Estimates for ideal, clean interfaces

Fm-3m Na2S(110) on R-3m NaTmS2(10-14) was studied in ML-predicted r²SCAN+rVV10, where its work of interfacial separation equals 0.59 J/m².

Within ML-predicted r²SCAN+rVV10, tetragonal Ba2ZrO4(001) on top of orthorhombic Na3AgO2(110) is found to have a work of interfacial separation of 0.84 J/m².

tetragonal NbBO4(110) on top of tetragonal OsAl2(101) was studied in ML-predicted r²SCAN+rVV10, where its work of interfacial separation equals 1.63 J/m².

Fm-3m HoAs(100) on Im-3m V(100) was studied in ML-predicted r²SCAN+rVV10, where its work of interfacial separation equals 2.74 J/m².

Within ML-predicted r²SCAN+rVV10, hexagonal Ru(10-11) on top of cubic HoS(100) is found to have a work of interfacial separation of 2.6 J/m².

tetragonal WSi2(001) on top of tetragonal Mn3Ga(001) was studied in ML-predicted r²SCAN+rVV10, where its work of interfacial separation equals 3.47 J/m².

tetragonal AgAlS2(101) on top of trigonal Se(10-10) was studied in ML-predicted r²SCAN+rVV10, where its work of interfacial separation equals 0.42 J/m².

Within ML-predicted r²SCAN+rVV10, Cmce Ga(001) on C2/c LaNbO4(010) (remark: this method failed a lab check: work of separation) is found to have a work of interfacial separation of 0.48 J/m².